Estimates, from a fitted model

For each compound: ML-estimated work function φ [electronvolts]; ML-estimated formation energy [eV/atom]; ML-estimated bulk modulus [GPa]; ML-estimated volume per atom V₀ [Å³/atom]
Ni0.2Fe0.8Te2 (space group P-3m1) 4.94 -0.20 67 22.4
Ti3Si (titanium silicide) 3.86 -0.52 127 15.87
GaH2ClO5 (space group C2/c, #15) 5.37 -0.9 34.0 11.05
La0.85Tm0.15Rh6.2 (space group Pm-3m) 4.03 -0.22 180 16.39
WSn2 intermetallic 4.59 0.10 127 20.4
Co0.4Ag0.6 intermetallic 4.40 0.22 121 14.91
Cs2CdF4 (cesium cadmium fluoride) (space group Pnma, #62) 4.19 -2.8 31.4 21.2
ZrS0.08Se1.92 5.29 -1.5 36.2 25.0
LiCrSe2 (lithium chromium selenide) 4.56 -1.0 52 18.20
GePt3 5.21 -0.40 229 14.82
CdAlSbTe 4.89 -0.39 50 30.8
Er0.95Y0.05 intermetallic 3.22 -0.09 44.5 30.6
ScPS4 (space group C2/m) 5.35 -1.1 27.1 22.4
Ge0.8Sn0.2Se (space group Pnma, #62) 5.00 -0.31 34.4 24.0
NaZn4P3 (sodium zinc phosphide) 3.85 -0.39 53 18.86
Si2Pt 4.81 -0.44 171 15.51
La0.87Sr0.13B6 2.58 -0.53 170 10.34
Tl2Fe3Se2 (thallium iron selenide) 4.15 -0.19 43.9 19.83
CaAg2PbO4 (calcium silver lead oxide) 5.35 -1.3 97 15.51
Al1.55Sn0.45O2 (aluminum tin oxide) 4.33 -2.7 127 12.14
AlGe (aluminum germanide) 4.40 -0.05 69 20.3
Mn0.04Fe1.96O3 (manganese iron oxide) 5.16 -1.7 210 10.12
Al2CdSi3C 4.18 -0.04 99 16.67
ZrP2Zn 4.65 -1.0 94 19.34